Neural-network predictions for real and hypothetical materials (not calculations):

ML-r2SCAN+U run on orthorhombic Ti8Ni4At3IO32 (Cmmm) finished: valence-band hole effective mass = 3.19 m_e
ML-r2SCAN+rVV10 run on RbCa4BiSe3 (P-1) finished: valence-band hole effective mass = 1.33 m_e
ML-r2SCAN+rVV10 run on orthorhombic K3PbI5 (Pbca) finished: valence-band hole effective mass = 2.42 m_e
ML-r2SCAN run on NaGaTeHO4 (R3m) finished: valence-band hole effective mass = 3.7 m_e
ML-r2SCAN run on AlZn4Ni2AgF18 (Pnnm) finished: valence-band hole effective mass = 5.6 m_e
ML-r2SCAN+rVV10 run on Rb2Se (Fm-3m) finished: valence-band hole effective mass = 7.0 m_e
ML-r2SCAN+rVV10 run on tetragonal C16H16N2O2Pd (I4/m) finished: valence-band hole effective mass = 10.6 m_e
ML-r2SCAN+rVV10 run on ZnIn2HfN4 (R3m) finished: valence-band hole effective mass = 0.96 m_e